Estimated by a model fitted to DFT

Calculations on substitutional titanium on the hafnium sublattice beside sodium at a hafnium site in monoclinic HfO2 in P21/c with ML-estimated HSE06 yield a neutral complex dissociation energy of 0.48 eV.

Calculations on Al substituting for C paired with an extra, interstitial Be atom in 4H-SiC with ML-HSE06 yield a binding energy for all-neutral constituents of 1.64 eV.